Neural-network predictions for materials that may not exist (not simulated directly)

Q: What does ML-r²SCAN give for Zn$_3$Mg$_5$Ba$_2$ in Ibam, orthorhombic?
A: The elastic constant (C11) is 48 GPa.